compound, space group, system, method, valence band maximum below the vacuum level [eV]
Ag1 Ba1 Gd1 S2 Se1, No. 63, (101) face, ML-r2SCAN+rVV10, 4.94